Machine-learning estimates, not calculations

With ML-predicted r2SCAN+rVV10, we obtain for BaHI(001) with a Sr3SiO5(101) overlayer an ideal work of separation of 0.55 J/m².
Calculations on LaOF(001) with a BaWO4(001) overlayer with ML-predicted r2SCAN+rVV10 yield an ideal work of separation of 1.48 J/m².